Estimates, from a fitted model

Columns: ML-estimated C44 [GPa]; ML-estimated volume modulus [GPa]; ML-estimated thermal conductivity [W/(m K)]; ML-estimated mean atomic volume [Å³]
Sc0.79Nb0.21Fe2 (No. 194) | 63 141 14 14.2
Nb0.73W0.27 | 44 203 70 17.4
Al0.784Ge0.016Co6.32W0.88 | 160 209 20 11.6
AlEuS3 | 30 63 1.8 21
BiS | 23 40.1 0.9 27
SiMo5C2 | 130 285 18 12.5
Cd2Sn | 16 45.9 38 26
Lu2.64Y0.4Ga0.88Nb0.08 | 38 59 3.7 26
Cr0.96Fe0.04 | 100 165 22 12.0
MoSi | 140 224 25 14.0
RhN | 110 285 51 10.2
CrTe4P | 9 28.0 1.7 28
O0.9667B0.3Sc0.0333 | 13 23.7 5.2 12.9
Hf3Ba4S10 | 28 71 1.0 26
Cu5Sb3F | 22 78 15 17.1
AgInZr3Se8 | 21 53 0.80 25
TaVMo | 57 232 48 15.9
Hf11Al10 | 76 118 22 18.9
YbSbPtO6 | 68 159 7.0 12.2
Ga2Ni2LiC | 50 122 22 12.0
Ni0.2925Fe2.6325Ca0.081Mg0.069Al1.9Si3O12 | 90 178 4.3 9.6
RbC6 | 22 94 54 12.7
EuGdGe2Ru2 | 41 77 10 20
PdTiNb | 55 167 22 16.3
ErAs3Se9 (No. 220) | 12 22.5 0.9 27
CaIF | 13 24.4 2.3 25
SBr4 | 5.9 8.6 1.0 33
NiRhFe | 120 191 53 12.5